Estimated by a model fitted to DFT

With ML-r²SCAN+rVV10, we obtain for cubic Nb3Al2C(110)/hexagonal Co(10-10) a work of separation (WoS) of 3.63 J/m2.

With ML-r²SCAN+rVV10, we obtain for Hf(0001) in contact with Ca-terminated CaTiO3(010) (remark: this method failed a lab check: a work of adhesion's change between two substrates) an interfacial cleavage energy of 1.56 J/m2.

With ML-r²SCAN+rVV10, we obtain for P21/c HfO2(10-1) on R-3m RbHoS2(0001) a work of separation (WoS) of 0.29 J/m2.

With ML-r²SCAN+rVV10, we obtain for cubic Th(111)/cubic YIr2(110) a work of separation (WoS) of 4.18 J/m2.

Calculations on P6/mmm YSi2(10-11) on Pnma CaZrO3(100) with ML-r²SCAN+rVV10 (remark: this method failed a lab check: work of separation) yield a work of separation (WoS) of 1.5 J/m2.

Calculations on cubic Ir(100)/cubic Rb2S(111) with ML-r²SCAN+rVV10 (remark: this method failed a lab check: work of separation) yield a work of separation (WoS) of 0.55 J/m2.

With ML-r²SCAN+rVV10, we obtain for Fm-3m HgPo(100) on F-43m BP(100) (remark: this method failed a lab check: work of separation) a work of separation (WoS) of 1.94 J/m2.

Calculations on rhombohedral Bi4Se3(0001)/cubic TmAu(111) with ML-r²SCAN+rVV10 yield a work of separation (WoS) of 2.25 J/m2.